crystal & space group & method & G [GPa] \\
\hline
Ca$_8$Cu$_3$MgO$_{22}$P$_4$ & Immm, No. 71 & ML-r²SCAN & 60 \\
Co$_6$CrSiW$_4$ & P$\bar{3}$m1, No. 164 & ML-r²SCAN & 165 \\